| crystal | symmetry | functional | R(450 nm) [%] |
|---|---|---|---|
| SrZn₃Sn₂ | C2/m | ML-r2SCAN | 62 |
| SrF₅Si₃ | Cmcm | ML-r2SCAN | 27 |
| Co₇Sn₂Si | I4/mmm | ML-r2SCAN | 50 |
| Ca₂YRh₄Sb₃ | P-4m2 | ML-r2SCAN | 44 |
| Mg8In12Ag5 | C2221 | ML-r2SCAN | 83 |
| Mg₂SiRu₃ | R-3m | ML-r2SCAN | 61 |
| Ba₃LaSb₂ | Immm | ML-r2SCAN+rVV10 | 37 |
| Ba₃CaLa₃Te₈ | R-3m | ML-r2SCAN+rVV10 | 27 |
| U₂Al₉ZnCo₂Ni₁₄ | Amm2 | ML-r2SCAN | 50 |
| CoRe2N4 | Cmcm | ML-r2SCAN | 42 |
| La2MgMn3Ga4 | P-4m2 | ML-r2SCAN | 51 |
| ScY5Rh6 | Immm | ML-r2SCAN | 32 |
| Y₂RuAg | Fm-3m | ML-r2SCAN | 45 |
| La2Mg4RhAg | Amm2 | ML-r2SCAN | 58 |
| Sr₂Co₆N | Fm-3m | ML-r2SCAN | 49 |
| CaMgRu₂O₆ | Cmcm | ML-r2SCAN | 22 |